The numbers that follow are not calculations or measurements: all are machine-learned estimates of what the specified method would give. Some random noise has been added.

The association energy (energy cost of separating the pair) for neutral pair from neutral constituents obtained with surrogate HSE for W on Si's site next to interstitial O in diamond cubic Si (Fd-3m) is 0.5 eV.
Method: surrogate HSE; property: total vacancy-dopant binding energy; structure: the BeGa3V complex in diamond-cubic Ge (Fd-3m) (remark: all defects neutral); value: 2.3 eV.
Applied to a single Ga2Sb2V defect in diamond cubic Si, surrogate HSE gives the full dissociation energy (cost of separating the cluster into a vacancy and individual dopants, all neutral) as about 6.2 eV.
The surrogate HSE functional places the cluster binding energy (isolated neutral vacancy and dopants minus the neutral cluster) for a monovacancy with three In substituted in its first shell in diamond cubic Si (Fd-3m) at 5.1 eV.
Surrogate HSE puts the binding energy of the complex (neutral defects, positive means attraction) for the Sn_Ge–F_Ge complex in zinc-blende SiGe (compositionally ordered alloy) at about 0.4 eV.
What does surrogate HSE give for the binding energy (neutral defects, energy cost of separating the pair) of interstitial Ni paired with interstitial Zn in germanium (Ge)? 1.12 eV.
As for the defect in diamond-cubic Ge (Fd3̄m) made by adding an interstitial oxygen atom to a dopant-vacancy complex of composition Bi4V (remark: all defects neutral), the interstitial trapping energy with surrogate HSE comes out at 0.6 eV.
The surrogate HSE value of the trapping energy (energy released when the neutral cluster binds one more neutral interstitial) for a vacancy with four C on neighbouring lattice sites in α-germanium after capturing the Al_i defect is 6.0 eV.
